ML-r2SCAN shifted to the HSE06 gap gives Al1 Au7 In2 S18 Sr3 (space group C2/c) a birefringence value (Δn) at λ = 589 nm of 0.50.

ML-r2SCAN predicts that Zn3BeS4 (space group I-42m) has an estimated V(dE_g/dV) of -5.06 eV.

ML-r2SCAN gives Rh3 Sn2 Ti2 (space group R3m) a best-axis ρλ of 30.1 ×10⁻¹⁶ Ω m².

ML-r2SCAN gives Bi1 Ge9 Mg2 (space group P4/mmm) an imaginary part of the dielectric function at 633 nm of 30.4.